Approximate values from a learned model for materials that may not exist (not first-principles results):

Sr2CeMgS5 (space group Cmc21), (100) surface / ML-r2SCAN+rVV10 / ionization potential (IP) 5.38 eV
orthorhombic ordered Ge<sub>0.75</sub>Sn<sub>0.25</sub>O<sub>2</sub>(100) surface (space group No. 65) / ML-r2SCAN meta-GGA / ionization potential (IP) 8.03 eV
Na2CdGeO2S2 (space group C2), (021) surface / ML-r2SCAN+rVV10 / ionization potential (IP) 5.32 eV
monoclinic Rb<sub>3</sub>LiCe<sub>2</sub>S<sub>6</sub>(011) surface (space group No. 12) / ML-r2SCAN meta-GGA / ionization potential (IP) 4.55 eV
Cd3BeS4 (space group Pmn21), (112) surface / ML-r2SCAN+rVV10 / ionization potential (IP) 6.40 eV
monoclinic Na<sub>2</sub>HgS<sub>2</sub>(11-1) surface (space group No. 14) / ML-r2SCAN+rVV10 / ionization potential (IP) 4.91 eV
trigonal disodium hexafluorotitanate(10-10) surface (space group No. 150) / ML-r2SCAN meta-GGA / ionization potential (IP) 9.28 eV
monoclinic lead pyroantimonate(100) surface (space group No. 13) / ML-r2SCAN meta-GGA / ionization potential (IP) 5.39 eV